At the ML-r2SCAN+rVV10 with HSE06 band edges level, cubic BaZrO₃(110) on a monoclinic Bi₂Se₃O₁₀(110) substrate, lattice match 2 shows a valence band offset E_v(BaZrO₃) − E_v(Bi₂Se₃O₁₀) of 0.7 eV.
At the ML-r²SCAN level, Au₂PbP₂ (Cmcm) shows a ΔE_f of -0.1 eV per atom.
According to ML-r2SCAN+U, Ca2MnTiS6 (P21/c) has a shear modulus of 41 GPa.
At the ML-HSEsol level, TaFe₉Sb₉Se₅N₆O₁₈ (P2₁/m) shows a ΔE_f of -1.0 eV per atom.
At the ML-r2SCAN+rVV10 with HSE06 band edges level, the interface between Ir(111) and berlinite-type GaPO₄(01−12) shows a Schottky barrier Φ_n of 2.8 eV.
According to ML-r2SCAN+rVV10 with HSE06 band edges, tetragonal Cu₂HgGeS₄(110) on an orthorhombic LaBO₃(101) substrate has a valence band offset E_v(Cu₂HgGeS₄) − E_v(LaBO₃) of 2.1 eV.
At the ML model of a dielectric-dependent hybrid+SOC level, the β-Al₀.₂₅In₀.₂₅Ga₁.₅O₃/β-(In₀.₁₂₅Ga₀.₈₇₅)₂O₃ heterojunction grown on β-Al₀.₅Ga₁.₅O₃(−201) (remark: this method failed a lab check) shows a conduction band offset E_c(β-In₀.₂₅Ga₁.₇₅O₃) − E_c(β-Al₀.₂₅In₀.₂₅Ga₁.₅O₃) of -0.2 eV.
At the ML-HSE06 level, N on O's site in Mg2SiO4 (Pnma) (remark: further charges may be stable) shows an E(−/0) - E_VBM of 2.8 eV.